Estimates for ideal, clean interfaces

[ML-predicted r2SCAN+rVV10] TaIr3(100)/MgIn2S4(100) junction (remark: this method failed a lab check: work of separation): work of separation = 2.53 J/m^2
[ML-predicted r2SCAN+rVV10] FePd(001)/Mo2GaC(10-10) junction: work of separation = 3.95 J/m^2
[ML-predicted r2SCAN+rVV10] AuSn4(110)/Nb(110) junction: work of separation = 2.81 J/m^2
[ML-predicted r2SCAN+rVV10] CoSi2(111)/cubic GaN(100) junction (remark: this method failed a lab check: work of separation): work of separation = 3.82 J/m^2
[ML-predicted r2SCAN+rVV10] Au(111)–N-terminated Ta2N(0001) interface (remark: this method has passed no lab check, and failed one on pairs that react): work of separation = 1.33 J/m^2
[ML-predicted r2SCAN+rVV10] LaZn5(10-10)/Mo2B(001) junction: work of separation = 3.39 J/m^2
[ML-predicted r2SCAN+rVV10] Bi(01-12)/Mg(10-10) junction: work of separation = 1.2 J/m^2
[ML-predicted r2SCAN+rVV10] Fd-3m C(100) on I4/mmm Tb2O2Te(103): work of separation = 1.83 J/m^2
[ML-predicted r2SCAN+rVV10] CrB4(001)/AlPO4(10-10) junction (remark: this method failed a lab check: work of separation): work of separation = 1.01 J/m^2
[ML-predicted r2SCAN+rVV10] I4/mcm W2B(001) on I41/amd YSi2(001): work of separation = 5.57 J/m^2
[ML-predicted r2SCAN+rVV10] P213 RhSi(110) on P-3m1 Co2AlSi2(11-20): work of separation = 3.34 J/m^2
[ML-predicted r2SCAN+rVV10] Fm-3m VH2(111) on Fm-3m LaTe(100): work of separation = 1.14 J/m^2
[ML-predicted r2SCAN+rVV10] TaB2(0001)/Ag3Sn(100) junction: work of separation = 3.47 J/m^2
[ML-predicted r2SCAN+rVV10] SrMg2Sb2(0001)/Ta2O5(100) junction: work of separation = 0.75 J/m^2
[ML-predicted r2SCAN+rVV10] Zr2Ni(110)/Zr3AlN(010) junction: work of separation = 3.74 J/m^2
[ML-predicted r2SCAN+rVV10] KErTe2(10-14)/Cu2SiSe3(010) junction: work of separation = 0.46 J/m^2
[ML-predicted r2SCAN+rVV10] Nb2Se(001)/KAlF4(001) junction (remark: this method failed a lab check: work of separation): work of separation = 0.17 J/m^2
[ML-predicted r2SCAN+rVV10] HfTe2(0001)/FeAs2(010) junction (remark: this method failed a lab check: work of separation): work of separation = 0.29 J/m^2